Surrogate-model predictions

diamond cubic Si [Fd-3m], Au on Si's site next to Mg on Si's site by estimated HSE (remark: shallow levels aren't counted) => charge-state transition level (+1/0) referenced to the VBM 0.17 eV
m-hafnium(IV) oxide, Lu on the Hf site complexed with an O interstitial (Lu_{Hf}–O_{i}) by ML-HSE (remark: shallow levels aren't counted) => acceptor ionization energy (0/−1) 1.22 eV
α-aluminum(III) oxide, Ca on the Al site complexed with Na on the Al site (Ca_{Al}–Na_{Al}) by estimated HSE (remark: shallow levels aren't counted) => acceptor ionization energy (0/−1) 1.33 eV
wurtzite gallium mononitride, Ga interstitial complexed with a Ga interstitial (Ga_{i}–Ga_{i}) by ML-estimated HSE (remark: shallow levels aren't counted) => charge-state transition level (+4/+2) referenced to the VBM 1.23 eV